| crystal | space group | system | theory | remark | result |
|---|---|---|---|---|---|
| tetragonal silver cadmium gallium selenide AgCd₂GaSe₄ | #121 | Cd_Ag | ML-HSE06 hybrid DFT | further charges may be stable | ε(1+/0) − Ev 1.4 eV |
| Pb-terminated tetragonal perovskite-type PbTiO₃(100) with an In(101) overlayer | - | - | ML-r²SCAN+rVV10 with HSE06 band edges | - | n-type Schottky barrier 1.1 eV |